Estimates for ideal, clean interfaces

ML-estimated r²SCAN+rVV10 run on I-42m Zr3GeO8(001) on P212121 ZnO2H2(101) finished: separation work = 0.92 J m-2